| Formula | Functional | Remark | n-type Schottky barrier height [eV] |
|---|---|---|---|
| Pnnm PtGe2(110) on P-3m1 Ge2Sb2Te5(0001) | ML-r2SCAN+rVV10 with HSE06 band edges | this method failed a lab check | 0.02 |
| Fm-3m Al(100) on C2/m BiS2(10-1) | ML-r2SCAN+rVV10 with HSE06 band edges | this method failed a lab check | 0.50 |
| cubic Ca(111)/tetragonal GeO2(110) | ML-r2SCAN+rVV10 with HSE06 band edges | this method failed a lab check | 0.00 |
| B2 TmTl(111)/orthorhombic PtF4(010) | ML-r2SCAN+rVV10 with HSE06 band edges | this method failed a lab check; 4f levels left out | 1.07 |